Surrogate-model predictions

1. rhombohedral LaAlO3 (R-3c), C_O-Na_i pair: ML-HSE06 (remark: shallow levels aren't counted) +1/0 thermodynamic level (from VBM) 2.79 eV
2. HfSiO4 (I41/amd), complex of Cu on the Si site and substitutional Sr on the Hf sublattice: ML-HSE06 (remark: shallow levels aren't counted) -4/-5 charge-state transition energy above the VBM 4.51 eV
3. rutile SnO2, first-neighbour pair formed by P occupying one O site and Nb occupying one Sn site: ML-predicted HSE06 (remark: shallow levels aren't counted) +6/+4 level relative to the VBM 0.98 eV
4. bulk 2H-WSe2, P_Se substitutional defect paired with a single Al atom replacing W at nearest-neighbour distance: ML-predicted HSE06 (remark: shallow levels aren't counted) 0/-1 charge-state transition energy above the VBM 0.38 eV